# Properties predicted by machine learning for known or invented materials (not calculations)

gallium nitride (0001)/barium monosilicide interface | ML-r2SCAN | interfacial energy: 1.14 J/m2
AlGaSb2(110)/niobium monoboride interface | ML-r2SCAN | interfacial energy: 1.46 J/m2
InAlAs2(110)/titanium monoantimonide interface | ML-r2SCAN | interfacial energy: 0.61 J/m2
PdCu on O-terminated diamond(001) | ML-r2SCAN | interfacial energy: -0.34 J/m2
silicon(111)/nickel interface, with La segregated at the interface | ML-r2SCAN | interfacial energy: -1.26 J/m2
ErZn12 on β-Ga2O3(100) | ML-r2SCAN | interfacial energy: -0.95 J/m2
diamond(110)/Ir2Si interface | ML-r2SCAN | interfacial energy: 3.86 J/m2
indium arsenide (110)/MgRh interface | ML-r2SCAN | interfacial energy: 0.14 J/m2